Estimated by a model fitted to DFT

formula, functional, remark, work of separation [J/m²]
Pt(111)/Mo-terminated Mo3Si(110) (A15 type), estimated r2SCAN+rVV10, "this method has passed no lab check, and failed one on pairs that react", 5.02
P63/mmc MoS2(0001) on Pnma NdRhO3(011), estimated r2SCAN+rVV10, -, 0.72
cubic VRh3(110) grown on hexagonal Er(0001), estimated r2SCAN+rVV10, -, 4.52
TaN(10-11) (P-62m) grown on monoclinic Ir4Si5(001), estimated r2SCAN+rVV10, -, 3.12
P6/mmm YB2(11-20) on Fm-3m Ca(110), estimated r2SCAN+rVV10, -, 2.18
hexagonal PdTe(10-10) grown on tetragonal LaCuOSe(102), estimated r2SCAN+rVV10, this method failed a lab check: work of separation, 0.56
orthorhombic Cu3Al(100) grown on cubic Ta(110), estimated r2SCAN+rVV10, -, 4.18
orthorhombic Ag3Sn(001) grown on orthorhombic Si2N2O(010), estimated r2SCAN+rVV10, this method failed a lab check: work of separation, 1.28
hexagonal SrAg5(11-21) grown on hexagonal Nb3S4(10-10), estimated r2SCAN+rVV10, -, 1.39
hexagonal Ta5N6(0001) grown on hexagonal Ta2AlC(0001), estimated r2SCAN+rVV10, -, 2.95
cubic Cr(111) grown on trigonal HfS2(0001), estimated r2SCAN+rVV10, this method failed a lab check: work of separation, 1.52
hexagonal Cd(0001) grown on tetragonal Sn(110), estimated r2SCAN+rVV10, -, 0.96
Fd-3m Pd13Te3(111) on P63/mmc Be(0001), estimated r2SCAN+rVV10, -, 3.43
P63/mmc Zr3Al3C5(0001) on P63mc MoN(11-20), estimated r2SCAN+rVV10, -, 3.41
tetragonal ZrS(001) grown on orthorhombic Nb3B4(001), estimated r2SCAN+rVV10, -, 2.41
cubic LiGa(110) grown on orthorhombic Ir2Si(010), estimated r2SCAN+rVV10, -, 3.15